Estimates, from a fitted model

# ML-estimated elastic constant C33 [GPa]; ML-estimated volume per atom [Å³]
CrN0.99O0.01, 589 8.47
NiC6, 345 8.48
CuSCO, 88 15.94
SmIrGa, 172 19.52
YbAsS4, 61 23.3
HoNi2CO2, 284 11.33